Estimates, from a fitted model

ML-estimated shear modulus [GPa]:
Sr6HfSn4: 21.5
Cd2Ge [Fm-3m, #225]: 25.5
Cr2ZnC: 92
V3Te: 81
YCGa4: 55
Fe2CoH2O5 [Imm2, #44]: 54
Mg14Si19: 32.8
CeAlFe: 31.7
Si0.25Ge0.75C1.017B0.015: 158
LaP3: 34.8
Rb5Pt2PdF15: 12.9
Ti0.15Ir0.85CuO3: 58
Mg2CO4: 64
BiRu6O4: 68
Na9Al2Au3F24: 19.9
PbLiF3: 30.6